According to ML-r2SCAN+rVV10, HfEuBi [Pnma] has a universal anisotropy index A^U of 0.58.
According to ML-r²SCAN, ScZrCo$_4$Al$_2$ [P4/mmm, No. 123] has a universal anisotropy index A^U of 0.054.
According to ML-r²SCAN, La$_3$PtNb$_5$ [P$\bar{6}$2m, No. 189] has a universal anisotropy index A^U of 0.43.
At the ML-r²SCAN level, Mg$_{10}$In$_9$Ag$_{18}$Pd$_5$ [R$\bar{3}$m, No. 166] shows a universal anisotropy index A^U of 2.57.
At the ML-r²SCAN level, ZrMnFeGe2Rh6 [P4/mmm] shows a universal anisotropy index A^U of 0.183.
At the ML-r2SCAN+rVV10 level, Tb$_2$Se [Cmcm, No. 63] shows a universal anisotropy index A^U of 0.56.
At the ML-r²SCAN level, CrCoNi$_3$ [P2$_1$/m, No. 11] shows a universal anisotropy index A^U of 0.64.
According to ML-r²SCAN, TaCoRhGa [I-4m2] has a universal anisotropy index A^U of 1.96.
According to ML-r2SCAN+U, PbSnO$_3$ [R$\bar{3}$, No. 148] has a universal anisotropy index A^U of 6.4.
At the ML-r²SCAN level, CuAgGa [P4/nmm, No. 129] shows a universal anisotropy index A^U of 4.1.
At the ML-r²SCAN level, YMg6Sb2 [P4/mmm] shows a universal anisotropy index A^U of 1.07.
At the ML-r²SCAN level, V$_6$GeC$_3$ [P2$_1$/m, No. 11] shows a universal anisotropy index A^U of 0.43.
According to ML-r²SCAN, W$_2$P [I4/mcm, No. 140] has a universal anisotropy index A^U of 0.29.
At the ML-r²SCAN level, Ba$_3$Mg$_2$In$_4$ [C2/m, No. 12] shows a universal anisotropy index A^U of 0.80.
According to ML-r²SCAN, Ti$_3$Ga$_7$Fe$_{16}$Rh [Imm2, No. 44] has a universal anisotropy index A^U of 0.73.
At the ML-r²SCAN level, the terbium nickel germanide TbNi2Ge2 [I4/mmm, no. 139] shows a universal anisotropy index A^U of 0.208.
At the ML-r²SCAN level, YB$_5$O$_9$ [P2$_1$/c, No. 14] shows a universal anisotropy index A^U of 1.37.
At the ML-r²SCAN level, CaYNiIn [Amm2] shows a universal anisotropy index A^U of 1.45.
According to ML-r²SCAN, TaAlZn$_2$Pd$_{12}$ [P4mm, No. 99] has a universal anisotropy index A^U of 1.39.
At the ML-r²SCAN level, Sn$_2$PdPt [P$\bar{3}$, No. 147] shows a universal anisotropy index A^U of 0.68.
According to ML-r²SCAN, SrRhF$_6$ [P$\bar{4}$, No. 81] has a universal anisotropy index A^U of 2.77.
At the ML-r²SCAN level, Hf2TiAg3 [Immm] shows a universal anisotropy index A^U of 1.93.
At the ML-r²SCAN level, Y$_3$TaO$_7$ [C222$_1$, No. 20] shows a universal anisotropy index A^U of 0.265.
According to ML-r²SCAN, Ca$_2$InVO$_6$ [P2$_1$/c, No. 14] has a universal anisotropy index A^U of 0.082.